Values estimated by a neural network for known or invented materials:

[ML-r²SCAN] LaMg4Al5Ge5 (#136), single Mg ↔ La site swap, charge: 0: formation energy of a close antisite pair = 0.93 eV
[ML-r²SCAN] PtSe (#131), single Pt ↔ Se site swap, charge: 0: formation energy of a close antisite pair = 3.05 eV
[ML-r²SCAN] Hf6BiTe (#123), single Hf ↔ Bi site swap, charge: 0: formation energy of a close antisite pair = 1.05 eV
[ML-r²SCAN] YIrIn2 (#63), single In ↔ Ir site swap, charge: 0: formation energy of a close antisite pair = 1.57 eV
[ML-r²SCAN] CuZn2AlS4 (#121), single Cu ↔ Zn site swap, charge: 0: formation energy of a close antisite pair = 0.33 eV
[ML-r2SCAN+rVV10] C5H9N3 (#14), single C ↔ N site swap, charge: 0: formation energy of a close antisite pair = 0.77 eV
[ML-r²SCAN] HfZr3Rh2 (#99), single Hf ↔ Zr site swap, charge: 0: formation energy of a close antisite pair = -0.05 eV
[ML-r²SCAN] Sc2CoSi2 (#12), single Co ↔ Si site swap, charge: 0: formation energy of a close antisite pair = 2.02 eV